Estimated by a model fitted to DFT

cubic TiIr₃(100) grown on C15 HfMo₂(111) by ML-predicted r²SCAN+rVV10 => separation work 6.27 J/m2
fluorite-type NiSi₂(110) grown on cubic Cu₃Au(100) by ML-predicted r²SCAN+rVV10 => separation work 3.15 J/m2
Im-3m W(100) on Imm2 SrSi6N8(100) by ML-predicted r²SCAN+rVV10 (remark: this method failed a lab check: work of separation) => separation work 3.62 J/m2
hexagonal Mg(0001) grown on tetragonal Zr₂Ni(211) by ML-predicted r²SCAN+rVV10 => separation work 2.22 J/m2
C2/m Ga4GeO8(20-1) on F-43m InAs(111)A by ML-predicted r²SCAN+rVV10 => separation work 1.15 J/m2
C15 LuIr₂(110) grown on cubic MgPd(110) by ML-predicted r²SCAN+rVV10 => separation work 3.11 J/m2
Fm-3m Co2FeAl(100) on Pnma BaH2(100) by ML-predicted r²SCAN+rVV10 (remark: this method failed a lab check: work of separation) => separation work 1.79 J/m2
rhombohedral ZnTiO₃(101̄4) grown on tetragonal Sr₃Ti₂O₇(001) by ML-predicted r²SCAN+rVV10 => separation work 1.12 J/m2
monoclinic MoO₂(100) grown on C15 MgCu₂(111) by ML-predicted r²SCAN+rVV10 => separation work 1.98 J/m2
orthorhombic Ba₂PdF₆(100) grown on cubic NaCl(100) by ML-predicted r²SCAN+rVV10 => separation work 0.44 J/m2
monoclinic GaTe(201̄) grown on emplectite BiCuS₂(001) by ML-predicted r²SCAN+rVV10 => separation work 0.26 J/m2
orthorhombic Y₄C₅(010) grown on cubic PbTe(100) by ML-predicted r²SCAN+rVV10 (remark: this method failed a lab check: work of separation) => separation work 1.29 J/m2